Machine-learning estimates, not calculations

Sc2C (01-11) (P-3m1) with an IrO2 (110) (P42/mnm) overlayer | ML-estimated r²SCAN+rVV10 | W_sep 5.62 J m⁻²
MoTe2 (0001) (P63/mmc) with a LaBr3 (10-10) (P63/m) overlayer | ML-estimated r²SCAN+rVV10 | W_sep 0.2 J m⁻²
Nb2B3 (111) (Cmcm) with a TaNi2 (110) (I4/mmm) overlayer | ML-estimated r²SCAN+rVV10 | W_sep 4.31 J m⁻²
LaCuO2 (01-12) (R-3m) with a CuInTe2 (001) (I-42d) overlayer | ML-estimated r²SCAN+rVV10 | W_sep 0.47 J m⁻²